Surrogate-model predictions

When a vanadium interstitial defect next to an Y monovacancy in cubic yttrium sesquioxide in No. 206 is calculated with ML-estimated DFT-HSE06, the complex binding energy (neutral defects, positive = bound) is 9.45 eV.
When interstitial Fe next to interstitial Li in hexagonal GeO2 is calculated with ML-predicted HSE06, the binding energy when E_F lies at the conduction band's bottom is 0.55 eV.
When As occupying one N site and an interstitial Cl atom side by side in wurtzite GaN is calculated with ML-HSE06, the binding energy (positive if they attract) (As_N(0) + Cl_i(0) → As_N–Cl_i(0)) is 0.25 eV.
We ran ML-predicted HSE06 on a complex of Si in place of one Zn atom and Ti substituting for Zn in wurtzite ZnO in P63mc and found that its neutral complex dissociation energy is -0.46 eV.
When a Mn atom at an interstitial site beside a Nb atom occupying a Ga site in zinc-blende GaAs in F-43m is calculated with ML-HSE06, the equilibrium binding energy at the conduction band's bottom is 0.55 eV.
We ran estimated HSE06 on Hf on Si's site next to Y on Si's site in α-quartz SiO2 and found that its binding energy (positive if they attract) (Hf_Si(0) + Y_Si(+1) → Hf_Si–Y_Si(+1)) is 0.75 eV.
We ran ML-predicted HSE06 on the Te_As substitutional defect and the Ag-on-Ga substitution on neighbouring sites in CuAu-I ordered InGaAs2 in P-4m2 (an ordered alloy) and found that its energy gain upon Ag_Ga(-2) + Te_As(+1) → Ag_Ga–Te_As(-1) is 0.75 eV.
When an O atom occupying a C site next to a Sc atom occupying a Si site in 4H-SiC in P63mc is calculated with ML-predicted HSE06, the binding energy for O_C(+2) + Sc_Si(-1) → O_C–Sc_Si(+1) is 2.41 eV.
When arsenic on the nitrogen site paired with iron on the aluminum site in wurtzite AlN is calculated with ML-HSE06, the energy lowering upon pairing, As_N(+1) + Fe_Al(0) → As_N–Fe_Al(+1) is 1.16 eV.
We ran surrogate HSE06 on a nearest-neighbor pair of a Li_i interstitial and Be in place of one Zr atom in monoclinic ZrO2 and found that its binding energy (positive if they attract) (between neutral defects) is 4.98 eV.
We ran surrogate HSE06 on an extra, interstitial chromium atom paired with an extra, interstitial lithium atom in rutile SnO2 in P42/mnm and found that its binding energy associated with Cr_i(+1) + Li_i(+1) → Cr_i–Li_i(+2) is -0.14 eV.
When the Zr_Hf substitutional defect paired with an empty Si lattice site at nearest-neighbour distance in HfSiO4 in I41/amd is calculated with surrogate HSE06, the fixed-charge binding energy (q = -1) is 0.38 eV.